Machine-learning estimates, not calculations

## wurtzite GaN [P63mc], In on Ga's site next to interstitial Cu
surrogate HSE06 results
binding energy (positive if they attract) (In_Ga(0) + Cu_i(+1) → In_Ga–Cu_i(+1)): 0.1 eV